Estimated by a model fitted to DFT

P-3m1 MgO2H2(0001) on R-3m KErS2(0001) was studied in ML-predicted r²SCAN+rVV10, where its W_sep equals 0.3 J/m2.

orthorhombic perovskite BaTiO3(010) on CaMg2Sb2(0001) was studied in ML-predicted r²SCAN+rVV10, where its W_sep equals 0.98 J/m2.

Within ML-predicted r²SCAN+rVV10, P63/mcm Ta5N6(0001) on Pnma YFeO3(110) (remark: this method failed a lab check: work of separation) is found to have a W_sep of 3.38 J/m2.

Within ML-predicted r²SCAN+rVV10, P-4m2 Si3Ge(110) [diamond structure (100)] on R-3m NaHoS2(10-14) is found to have a W_sep of 0.95 J/m2.

Within ML-predicted r²SCAN+rVV10, Cd(0001) on DyH2(110) is found to have a W_sep of 1.15 J/m2.

Ni2Ge(001) on LiOH(001) was studied in ML-predicted r²SCAN+rVV10 (remark: this method failed a lab check: work of separation), where its W_sep equals 0.56 J/m2.

Within ML-predicted r²SCAN+rVV10, MgAu(110) on Co2B(211) is found to have a W_sep of 2.82 J/m2.

Within ML-predicted r²SCAN+rVV10, ScPd3(111) on NaNO3(0001) (remark: this method failed a lab check: work of separation) is found to have a W_sep of 0.64 J/m2.

Within ML-predicted r²SCAN+rVV10, the interface between Pt3Sn(111) and fluorite-type CdF2(111) (remark: this method failed a lab check: a work of adhesion's change between two substrates) is found to have a W_sep of 0.72 J/m2.

Pt2Si(112) on PbBrF(001) was studied in ML-predicted r²SCAN+rVV10 (remark: this method failed a lab check: work of separation), where its W_sep equals 0.39 J/m2.

P3121 BeF2(10-10) on I4/mmm Ca4As2O(101) was studied in ML-predicted r²SCAN+rVV10, where its W_sep equals 1.18 J/m2.

Within ML-predicted r²SCAN+rVV10, TiGa3(112) on V2C(110) is found to have a W_sep of 3.92 J/m2.

Within ML-predicted r²SCAN+rVV10, the interface between CuAu(101) and Li-terminated γ-LiAlO2-type LiAlO2(101) (remark: this method failed a lab check: a work of adhesion's change between two substrates) is found to have a W_sep of 0.55 J/m2.

Within ML-predicted r²SCAN+rVV10, P-3m1 SrZn2P2(0001) on R-3m KErS2(0001) is found to have a W_sep of 0.34 J/m2.

Within ML-predicted r²SCAN+rVV10, rock-salt NbN(100) on Ag2BaSnS4(001) (remark: this method failed a lab check: work of separation) is found to have a W_sep of 0.89 J/m2.

Within ML-predicted r²SCAN+rVV10, P63/mmc Ti2AlN(0001) on Pm-3m NbRh3(110) is found to have a W_sep of 5.33 J/m2.

LaGa2(0001) on Zr3O(0001) was studied in ML-predicted r²SCAN+rVV10, where its W_sep equals 3.38 J/m2.

Within ML-predicted r²SCAN+rVV10, TaRu(101) on ZnSnO3(11-20) (remark: this method failed a lab check: work of separation) is found to have a W_sep of 3.75 J/m2.

Li2S(110) on CeO2(110) was studied in ML-predicted r²SCAN+rVV10, where its W_sep equals 1.58 J/m2.

Within ML-predicted r²SCAN+rVV10, Fm-3m TaC(100) on C2/m Ta2Te3(20-1) is found to have a W_sep of 0.87 J/m2.

Within ML-predicted r²SCAN+rVV10, Pm-3m MgAu(110) on Immm Nb3B4(101) is found to have a W_sep of 2.79 J/m2.

Within ML-predicted r²SCAN+rVV10, RuB2(001) on Ni2Si(100) is found to have a W_sep of 4.71 J/m2.

Cu(100) on Ac(100) was studied in ML-predicted r²SCAN+rVV10, where its W_sep equals 2.33 J/m2.

Within ML-predicted r²SCAN+rVV10, Fm-3m ScS(100) on C2221 Y3TaO7(010) (remark: this method failed a lab check: work of separation) is found to have a W_sep of 0.91 J/m2.